# Machine-learning estimates (not simulated directly)

tetragonal Hg2 In3 Te4 Zn3 (I-4m2) by ML-r2SCAN+rVV10 (remark: probably metallic, and in good metals electrons carry most of the heat) => glass limit of κ_lat 0.312 W/(m·K)
hexagonal Fe1 Pd2 Sc6 (P-62m) by ML-r²SCAN (remark: probably metallic, and in good metals electrons carry most of the heat) => glass limit of κ_lat 0.664 W/(m·K)
NaVO(BrO4) (Pnma) by ML-r2SCAN+U => glass limit of κ_lat 0.89 W/(m·K)
InRuF7 (P21/c) by ML-r2SCAN+rVV10 => glass limit of κ_lat 0.94 W/(m·K)
tetragonal La4 O10 Pb3 (I4/mmm) by ML-r2SCAN+U (remark: probably metallic, and in good metals electrons carry most of the heat) => glass limit of κ_lat 0.743 W/(m·K)
trigonal Ni7 Se1 Te31 Zr14 (P3m1) by ML-r2SCAN+rVV10 (remark: probably metallic, and in good metals electrons carry most of the heat) => glass limit of κ_lat 0.407 W/(m·K)
Ba2Mg2CuAs2Pd2Au4 (Cm) by ML-r²SCAN (remark: probably metallic, and in good metals electrons carry most of the heat) => glass limit of κ_lat 0.481 W/(m·K)
tetragonal Cu4 Nb5 Zr3 (P4/mmm) by ML-r²SCAN (remark: probably metallic, and in good metals electrons carry most of the heat) => glass limit of κ_lat 0.800 W/(m·K)
orthorhombic Au3 Ca1 La1 (Cmcm) by ML-r²SCAN (remark: probably metallic, and in good metals electrons carry most of the heat) => glass limit of κ_lat 0.365 W/(m·K)
BaGe2NbN5 (P21/c) by ML-r²SCAN => glass limit of κ_lat 1.09 W/(m·K)
Sr3Y2O5Br2 (I4/mmm) by ML-r2SCAN+U+rVV10 => glass limit of κ_lat 0.752 W/(m·K)
Sc4GaC2P (P-6m2) by ML-r²SCAN (remark: probably metallic, and in good metals electrons carry most of the heat) => glass limit of κ_lat 1.31 W/(m·K)
orthorhombic Ir9 V1 W2 (Pmmm) by ML-r²SCAN (remark: probably metallic, and in good metals electrons carry most of the heat) => glass limit of κ_lat 1.17 W/(m·K)
rhombohedral La1 N2 Sc1 (R3m) by ML-r²SCAN => glass limit of κ_lat 1.05 W/(m·K)
monoclinic Ge8 N7 (P2/m) by ML-r²SCAN (remark: probably metallic, and in good metals electrons carry most of the heat) => glass limit of κ_lat 1.23 W/(m·K)
monoclinic Cu3 Zn9 Zr1 (C2/m) by ML-r²SCAN (remark: probably metallic, and in good metals electrons carry most of the heat) => glass limit of κ_lat 1.01 W/(m·K)
tetragonal Al4 Rh3 Zn1 (P4/mmm) by ML-r²SCAN (remark: probably metallic, and in good metals electrons carry most of the heat) => glass limit of κ_lat 1.26 W/(m·K)
rhombohedral Br1 Mg2 N1 (R-3m) by ML-r²SCAN => glass limit of κ_lat 1.24 W/(m·K)
orthorhombic Al2 Fe1 Ge1 Y2 (Amm2) by ML-r²SCAN (remark: probably metallic, and in good metals electrons carry most of the heat) => glass limit of κ_lat 0.98 W/(m·K)
monoclinic B2 C1 Ca2 Ge2 (C2/m) by ML-r²SCAN (remark: probably metallic, and in good metals electrons carry most of the heat) => glass limit of κ_lat 1.26 W/(m·K)
rhombohedral Br12 Cl1 Cr7 (R3) by ML-r2SCAN+rVV10 => glass limit of κ_lat 0.387 W/(m·K)
tetragonal Sc1 V2 Y1 (P4/mmm) by ML-r²SCAN (remark: probably metallic, and in good metals electrons carry most of the heat) => glass limit of κ_lat 0.756 W/(m·K)
LaCuIn2 (I4/mmm) by ML-r²SCAN (remark: probably metallic, and in good metals electrons carry most of the heat) => glass limit of κ_lat 0.521 W/(m·K)
monoclinic Al2 Ni4 Y3 (C2/m) by ML-r²SCAN (remark: probably metallic, and in good metals electrons carry most of the heat) => glass limit of κ_lat 0.803 W/(m·K)
orthorhombic Co1 Pt5 (Pmna) by ML-r²SCAN (remark: probably metallic, and in good metals electrons carry most of the heat) => glass limit of κ_lat 0.773 W/(m·K)
triclinic H4 O5 S1 (P-1) by ML-r²SCAN => glass limit of κ_lat 1.09 W/(m·K)
hexagonal C2 Sn1 Te1 Ti4 (P-6m2) by ML-r²SCAN (remark: probably metallic, and in good metals electrons carry most of the heat) => glass limit of κ_lat 1.29 W/(m·K)
triclinic Ga2 Ni2 Zn5 (P-1) by ML-r²SCAN (remark: probably metallic, and in good metals electrons carry most of the heat) => glass limit of κ_lat 0.90 W/(m·K)
monoclinic Ge2 In3 Ir1 Sc3 (Cm) by ML-r²SCAN (remark: probably metallic, and in good metals electrons carry most of the heat) => glass limit of κ_lat 0.750 W/(m·K)
orthorhombic O1 Sb2 Sr3 (Cmcm) by ML-r2SCAN+rVV10 (remark: probably metallic, and in good metals electrons carry most of the heat) => glass limit of κ_lat 0.498 W/(m·K)
SrAu2(NH3)2(CN)4 (C2/c) by ML-r2SCAN+rVV10 => glass limit of κ_lat 0.599 W/(m·K)
monoclinic Ni6 S1 Te2 (C2/m) by ML-r²SCAN (remark: probably metallic, and in good metals electrons carry most of the heat) => glass limit of κ_lat 0.772 W/(m·K)